Estimates, from a fitted model

ML-estimated C11 of P4/nmm Tb3Co29Sb4B10 at 300 K: 290 GPa
ML-estimated lattice constant a of Hf3Ti2N3O2 (space group #225) at 300 K: 4.824 Å